Estimates, from a fitted model

ML-estimated in-plane lattice constant [Å]:
CeCdBr6 (P42/m): 7.72
Ni₂FeO₃F (P4/nmm, tetragonal): 5.795
Ce₁₀Fe₅Br₄ (I4/mcm, tetragonal): 7.16
Ba₂SrMoO₆ (Fm-3m, cubic): 7.46
GeFeBi₀.₉₅Pr₀.₀₅PbO₆ (P4mm, tetragonal): 5.194
Na₂WSeO₆ (P2₁3, cubic): 8.06
K₂CuI₆ (I4/mmm, tetragonal): 8.71
Sr₂CuNi₂As₂O₂ (I4/mmm, tetragonal): 4.003
LaAlCu (P6₃mc, hexagonal): 6.82
Ni₀.₄Ti₀.₆N₀.₇₃ (Fm-3m, cubic): 4.492
SmSnSb₂ (P4/nmm, tetragonal): 4.549
Ba₃Bi₀.₆Pb₀.₄N (Pm-3m, cubic): 7.43
LiTlSi (F-43m, cubic): 6.38
Ag₂CsS₄ (Fd-3m, cubic): 12.40
CsTmSe₂ (R-3m, rhombohedral): 4.197
ErCu₃.₇Ga₈.₃ (I4/mmm, tetragonal): 8.56
Rb₂Na₄Fe₂O₅ (P4₂/mnm, tetragonal): 6.49
Mn3Co2Si (Fd-3m): 5.620
Sr₆Mo₂₃ (Fm-3m, cubic): 7.12
Ba₂LiAlGe₁.₉₉Si₀.₀₁ (P4/nmm, tetragonal): 4.890
Sr₁.₂Yb₀.₀₇₅Er₀.₀₁₅F₁.₈ (Fm-3m, cubic): 8.37
Ni₁.₄Mn₁.₆Sn (Fm-3m, cubic): 6.118
Ca₃PbS (Pm-3m, cubic): 5.148
Ge₆Mn₆Ru (P6/mmm, hexagonal): 5.374